Machine-learning estimates, not calculations

[surrogate HSE06] α-Al2O3, Nb on Al's site next to Ti on Al's site (remark: shallow levels aren't counted): transition level for -2/-3 relative to the VBM = 8 eV
[ML-estimated HSE06] 4H-SiC, interstitial N and an extra Cl atom between lattice sites on neighbouring sites (remark: shallow levels aren't counted): +1/0 level relative to the VBM = 0.99 eV
[estimated HSE06] C (space group Fd-3m), S on the C sublattice as a nearest neighbour of Pd at a site normally held by C (remark: shallow levels aren't counted): 0/-1 charge-state transition energy above the VBM = 4.18 eV
[surrogate HSE06] monoclinic HfO2 (space group P21/c), substitutional Ta on the Hf site with the Fe_i defect as its nearest neighbour (remark: shallow levels aren't counted): transition level above valence band (+3/+2) = 2.18 eV
[ML-HSE06] rock-salt MgO, Ga_O-Cl_i complex (remark: shallow levels aren't counted): transition level for +2/+1 relative to the VBM = 2.79 eV
[surrogate HSE06] cubic BAs (space group F-43m), F substituting for As as a nearest neighbour of a single Li interstitial (remark: shallow levels aren't counted): (0/-1) level measured from the valence band maximum = 1.02 eV
[ML-estimated HSE06] ZB GaAs, B_Ga-Be_i pair (remark: shallow levels aren't counted): (+2/0) level measured from the valence band maximum = 0.78 eV
[ML-HSE06] ZrSiO4 (space group I41/amd), Cu occupying one Si site and substitutional Mg on the Si site side by side (remark: shallow levels aren't counted): +1/0 ionization level above the VBM = 0.58 eV
[estimated HSE06] wurtzite ZnO, complex of a Zn vacancy and an extra, interstitial Ni atom (remark: shallow levels aren't counted): E(+1/0) − E_VBM = 0.43 eV
[surrogate HSE06] cubic InP (space group F-43m), S substituting for P adjacent to W at a site normally held by In (remark: shallow levels aren't counted): (+2/+1) level measured from the valence band maximum = 0.88 eV
[surrogate HSE06] HfSiO4 (space group I41/amd), Ti-on-Si substitution in the first coordination shell of the S-on-O substitution (remark: shallow levels aren't counted): transition level above valence band (0/-1) = 4.68 eV
[surrogate HSE06] alpha-quartz SiO2, Ba on the Si site beside As at a Si site (remark: shallow levels aren't counted): E(0/-1) − E_VBM = 2.47 eV
[estimated HSE06] crystalline InGaZnO4, with Ga and Zn ordered in rows, N at a site normally held by O directly beside the Sn-on-Zn substitution (remark: shallow levels aren't counted): ε(+4/+2) above the valence band maximum = 0.28 eV
[ML-HSE06] CaF2 (space group Fm-3m), In_Ca-Na_Ca complex (remark: shallow levels aren't counted): 0/-2 level, VBM-referenced = 8.13 eV
[ML-HSE06] rutile SnO2 (space group P42/mnm), Cu on Sn's site next to In on Sn's site (remark: shallow levels aren't counted): ε(+1/0) above the valence band maximum = 0.25 eV
[ML-estimated HSE06] rhombohedral LaAlO3 (space group R-3c), Lu_La-Zn_Al complex (remark: shallow levels aren't counted): ε(0/-1) − E_V = 0.67 eV